Values estimated by a neural network for materials that may not exist (not simulated directly):

Compound, Method, Remark, Electron barrier [eV]
1L InSe contacted by ZrN(100), ML-r2SCAN+rVV10 with HSE06 band edges, this method failed a lab check, 0.26
monolayer α-In2Se3 (octahedral In down) on TaSe2, ML-r2SCAN+rVV10 with HSE06 band edges, this method failed a lab check, 0.25
1L TiS3 contacted by Pb(100), ML-r2SCAN+rVV10 with HSE06 band edges, this method failed a lab check, 0.20
monolayer MoTe2 on Au(110), ML-r2SCAN+rVV10 with HSE06 band edges, this method failed a lab check, 0.54
1L phosphorene contacted by MoSi2(110), ML-r2SCAN+rVV10 with HSE06 band edges, this method failed a lab check, 0.50
1L BiOBr contacted by Ti2CCl2, ML-r2SCAN+rVV10 with HSE06 band edges, this method failed a lab check, -0.09
1L WSi2N4 contacted by TaC(100), ML-r2SCAN+rVV10 with HSE06 band edges, this method failed a lab check, 0.39
monolayer antimonene on TaN(100), ML-r2SCAN+rVV10 with HSE06 band edges, this method failed a lab check, 0.77
1L MoTe2 contacted by Pt(111), ML-r2SCAN+rVV10 with HSE06 band edges, this method failed a lab check, 0.85
1L phosphorene contacted by Ca2N, ML-r2SCAN+rVV10 with HSE06 band edges, this method failed a lab check, 0.34
monolayer PtS2 on Td-MoTe2, ML-r2SCAN+rVV10 with HSE06 band edges, this method failed a lab check, 0.71
1L GaSe contacted by Ru(11-20), ML-r2SCAN+rVV10 with HSE06 band edges, this method failed a lab check, 1.04
1L WSe2 contacted by Mo(111), ML-r2SCAN+rVV10 with HSE06 band edges, this method failed a lab check, 0.68
1L BiOBr contacted by Ni(111), ML-r2SCAN+rVV10 with HSE06 band edges, this method failed a lab check, -0.49
1L SnSe contacted by Fe(110), ML-r2SCAN+rVV10 with HSE06 band edges, this method failed a lab check, 0.76
1L BiOI contacted by Td-WTe2, ML-r2SCAN+rVV10 with HSE06 band edges, this method failed a lab check, -0.10
1L SnSe contacted by Pt(110), ML-r2SCAN+rVV10 with HSE06 band edges, this method failed a lab check, 0.68
1L PdSe2 contacted by Rh(110), ML-r2SCAN+rVV10 with HSE06 band edges, this method failed a lab check, 1.04
1L PtSe2 contacted by Al(110), ML-r2SCAN+rVV10 with HSE06 band edges, this method failed a lab check, 0.86
1L SnSe2 contacted by CoSi2(111), ML-r2SCAN+rVV10 with HSE06 band edges, this method failed a lab check, -0.02
monolayer α-In2Se3 (octahedral In down) on NbSe2, ML-r2SCAN+rVV10 with HSE06 band edges, this method failed a lab check, 0.34
1L ZrSe3 contacted by Mo(110), ML-r2SCAN+rVV10 with HSE06 band edges, this method failed a lab check, 0.08
1L antimonene contacted by Fe(100), ML-r2SCAN+rVV10 with HSE06 band edges, this method failed a lab check, 0.95
1L InSe contacted by NbN(100), ML-r2SCAN+rVV10 with HSE06 band edges, this method failed a lab check, 0.27
1L phosphorene contacted by CoSi2(110), ML-r2SCAN+rVV10 with HSE06 band edges, this method failed a lab check, 0.58
1L PtS2 contacted by Y(0001), ML-r2SCAN+rVV10 with HSE06 band edges, this method failed a lab check, 1.57
1L MoSe2 contacted by Bi(0001), ML-r2SCAN+rVV10 with HSE06 band edges, this method failed a lab check, 0.30
1L HfS2 contacted by ZrSiSe, ML-r2SCAN+rVV10 with HSE06 band edges, this method failed a lab check, 0.29
1L ZrS2 contacted by Cd(0001), ML-r2SCAN+rVV10 with HSE06 band edges, this method failed a lab check, 0.27
1L HfS2 contacted by Nb(110), ML-r2SCAN+rVV10 with HSE06 band edges, this method failed a lab check, 0.44
1L HfSe2 contacted by Pt(111), ML-r2SCAN+rVV10 with HSE06 band edges, this method failed a lab check, 0.49
1L SnO contacted by CuZn(110), ML-r2SCAN+rVV10 with HSE06 band edges, this method failed a lab check, 1.44